Every entry in this file is a machine-learned estimate of what the listed functional would return, not a calculated or measured result. Some random noise has been added.

In ML-estimated DFT (r2SCAN), the best-site segregation energy associated with Au2Ga on Si(100) with the cobalt interstitial at the interface (remark: an idealized interface) is -1.2 eV.
Result for a film of NiAl(110) on VSi-ended A15-structured V3Si(001) with an amount of nitrogen equivalent to 0.29 ML at the interface (remark: not checked against measurements), ML-estimated DFT (r2SCAN) level, interfacial work of separation: 2.3 J m⁻².
Property: binding energy (positive if they attract) (between neutral defects); system: W on Ge's site next to interstitial Nb in alpha-quartz GeO2 (P3121); ML-estimated hybrid DFT (HSE06) value: 3.1 eV.
Note on the Te_O–Au_In center in cubic In2O3: binding energy of the complex (positive = bound) for neutral pair from neutral constituents with ML-estimated hybrid DFT (HSE06) is about 1.0 eV.
Density functional theory with ML-estimated r2SCAN+rVV10 puts the separation energy per unit area (after relaxation, impurity kept on the side that minimizes the energy) for the Au(111)/ζ-Fe2N-structured W2C(111) boundary decorated with zirconium at a dose of 8.2e14 cm^-2 (remark: this method has passed no lab check, and failed one on pairs that react) at 4.1 J m⁻².
The table lists the ML-estimated r2SCAN+rVV10 relaxed work of separation (cost per unit area of detaching the film, with the impurity on the more favourable face) for a film of Mo(110) on anti-anatase-structured Mo2N(001) with phosphorus at an areal density of 5.5 nm^-2 at the interface (remark: this method has passed no lab check, and failed one on pairs that react) as about 2.92 J m⁻².
For interstitial manganese trapped by a vacancy decorated with one Al on adjacent substitutional sites in diamond cubic elemental silicon (#227), the interstitial binding energy (relative to the existing neutral cluster and a distant neutral interstitial, positive if bound) at the ML-estimated hybrid DFT (HSE06) level of theory is about 2.6 eV.
Question: For the Au(111)/FeSi-structured CoSi(110) interface after the addition of sulfur at an areal density of 6.2 nm^-2 (remark: this method has passed no lab check, and failed one on pairs that react), what is the relaxed separation work in ML-estimated r2SCAN+rVV10? Answer: 0.8 J m⁻².
Using ML-estimated hybrid DFT (HSE06), we find that the pairwise binding energy for single-layer MoTe2 with one chromium atom adsorbed on the sheet sitting right next to the Si_Te substitutional defect (remark: all defects neutral) is about 1.4 eV.
Next is substitutional silicon on the sulfur site paired with interstitial titanium in 2H-tungsten(IV) sulfide (P6$_3$/mmc), where ML-estimated hybrid DFT (HSE06) puts the complex binding energy (positive if bound) for neutral defects at 2.0 eV.
The ML-estimated hybrid DFT (HSE06) number for the pair binding energy (positive = bound) for neutral defects of the hafnium-phosphorus pair (Hf_Ge–P_Ge) in diamond-cubic germanium (Fd-3m, cubic) is 1.6 eV.
The relaxed film-substrate work of separation that ML-estimated r2SCAN+rVV10 assigns to an overlayer of Co(0001) on Ti-ended Mn5Si3-structured Ti5Si3(0001) with sulfur impurities at 4.2e14 cm⁻² at the buried interface (remark: this method has passed no lab check, and failed one on pairs that react) is 2.32 J m⁻².
The ML-estimated hybrid DFT (HSE06) data give the binding energy of the added interstitial for the silver interstitial trapped by a vacancy whose nearest neighbours include two S in diamond cubic Si (Fd$\bar{3}$m) (remark: all defects neutral) as 3.5 eV.
In the ML-estimated DFT (r2SCAN) description of an extra niobium atom between lattice sites at the boundary between SiGe(100) and a film of WSi2 (remark: an idealized interface), the segregation energy per atom (most stable interface position minus a position inside the semiconductor) is about -2.58 eV.
Checked the ML-estimated r2SCAN+rVV10 relaxed separation energy per unit area for an interface holding boron at an areal density of 10.5 nm^-2 between Ni(001) and SrO-ended cubic perovskite-structured SrTiO3(001) (remark: this method failed a lab check: a work of adhesion's change between two substrates) and got 2.4 J m⁻².
